Surrogate-model predictions

- aluminium nitride, indium-lanthanum pair (In_Al–La_Al): ML-predicted HSE06 pairing energy for p-type limit, EF = Ev (energy released on pairing) -0.06 eV
- InGaZnO4 (P2/m), Si on Zn's site next to a vacancy of O, an ordered alloy: ML-HSE06 pairing energy for (Si_Zn–Vac_O)^+4 formed from Si_Zn^+2 + Vac_O^+2 (energy released on pairing) -1.07 eV
- low quartz (silicon dioxide), beryllium-magnesium pair (Be_Si–Mg_Si): surrogate HSE06 (remark: shallow levels aren't counted) (0/-1) defect level above the top of the valence band 2.54 eV
- rutile SnO2 (P42/mnm), C on O's site next to Sr on Sn's site: estimated HSE06 pairing energy for (C_O–Sr_Sn)^+2 formed from C_O^+4 + Sr_Sn^-2 (energy released on pairing) 4.23 eV
- diamond (carbon), antimony-hydrogen pair (Sb_C–H_i): ML-estimated HSE06 pairing energy for n-type limit, EF = Ec (energy released on pairing) 1.16 eV
- zinc(II) oxide, diffusion of interstitial manganese, 1+ charge state: surrogate r2SCAN migration barrier 0.66 eV
- monoclinic zirconium oxide, indium-strontium pair (In_Zr–Sr_Zr): ML-estimated HSE06 pairing energy for (In_Zr–Sr_Zr)^0 formed from In_Zr^0 + Sr_Zr^0 (energy released on pairing) 0.85 eV
- elemental silicon, carbon-chlorine pair (C_i–Cl_i): surrogate HSE06 (remark: shallow levels aren't counted) (0/-1) defect level below the bottom of the conduction band 0.15 eV
- monoclinic ordered Hf0.5Zr0.5O2 (Pc, monoclinic), diffusion of interstitial nitrogen, ordered ferroelectric, 1+ charge state: ML-estimated r2SCAN migration barrier 1.31 eV
- tetragonal hafnium orthosilicate (I41/amd, tetragonal), diffusion of interstitial antimony, zircon-type, 5+ charge state: ML-predicted r2SCAN migration barrier 1.93 eV
- alpha-aluminium oxide, iron-magnesium pair (Fe_Al–Mg_Al): ML-estimated HSE06 pairing energy for (Fe_Al–Mg_Al)^0 formed from Fe_Al^+1 + Mg_Al^-1 (energy released on pairing) 0.68 eV
- m-hafnium dioxide, calcium-nitrogen pair (Ca_Hf–N_i): surrogate HSE06 (remark: shallow levels aren't counted) (+1/0) defect level above the top of the valence band 1.61 eV
- cubic scandium(III) oxide (Ia-3, cubic), diffusion of interstitial platinum, bixbyite, 4+ charge state: surrogate r2SCAN migration barrier 2.48 eV
- gallium(III) arsenide, indium-nickel pair (In_Ga–Ni_i): surrogate HSE06 pairing energy for neutral defects (energy released on pairing) 0.08 eV
- 3C-carborundum (F-43m, cubic), copper-sodium pair (Cu_i–Na_i): surrogate HSE06 pairing energy for (Cu_i–Na_i)^0 formed from Cu_i^-1 + Na_i^+1 (energy released on pairing) 0.92 eV
- 2H-tungsten disulphide (P63/mmc, hexagonal), silicon-titanium pair (Si_W–Ti_W): estimated HSE06 (remark: shallow levels aren't counted) (0/-1) defect level above the top of the valence band 0.06 eV
- h-boron nitride, beryllium-cadmium pair (Be_B–Cd_B): ML-estimated HSE06 pairing energy for (Be_B–Cd_B)^-2 formed from Be_B^-1 + Cd_B^-1 (energy released on pairing) -0.99 eV
- indium(III) phosphide, barium-tin pair (Ba_In–Sn_In): ML-HSE06 pairing energy for (Ba_In–Sn_In)^0 formed from Ba_In^-1 + Sn_In^+1 (energy released on pairing) 0.39 eV
- quartz-type germanium oxide, indium-vacancy pair (In_Ge–Vac_Ge): ML-estimated HSE06 (remark: shallow levels aren't counted) (-3/-5) defect level above the top of the valence band 5.33 eV
- zinc telluride, hafnium-scandium pair (Hf_Zn–Sc_Zn): surrogate HSE06 (remark: shallow levels aren't counted) (+3/+1) defect level below the bottom of the conduction band 1.11 eV
- cadmium(II) telluride, sodium-phosphorus pair (Na_Cd–P_Te): ML-HSE06 pairing energy for neutral defects (energy released on pairing) 1.07 eV
- cubic nickel disilicide (Fm-3m, cubic), diffusion of the Y_Ni-Vac_Ni complex, fluorite-type: ML-r2SCAN migration barrier 3.45 eV
- germanium, diffusion of interstitial tantalum, 1+ charge state: ML-r2SCAN migration barrier 1.57 eV
- β-Ga2O3 (C2/m), Ca on Ga's site next to Mg on Ga's site: ML-estimated HSE06 (remark: shallow levels aren't counted) (+1/0) defect level below the bottom of the conduction band 3.56 eV
- alpha-stannous oxide (P4/nmm, tetragonal), potassium-strontium pair (K_Sn–Sr_Sn): ML-HSE06 pairing energy for (K_Sn–Sr_Sn)^-1 formed from K_Sn^-1 + Sr_Sn^0 (energy released on pairing) 0.01 eV
- hexagonal La2O3 (P-3m1), Cl on O's site next to a vacancy of La: ML-HSE06 (remark: shallow levels aren't counted) (0/-2) defect level above the top of the valence band 1.64 eV
- tetragonal strontium titanium oxide (I4/mcm, tetragonal), diffusion of interstitial tungsten, tetragonal, 3+ charge state: estimated HSE06 migration barrier 2.43 eV
- wurtzite GaN (P63mc), Hf on Ga's site next to Te on N's site: ML-HSE06 pairing energy for (Hf_Ga–Te_N)^+2 formed from Hf_Ga^+1 + Te_N^+1 (energy released on pairing) -0.57 eV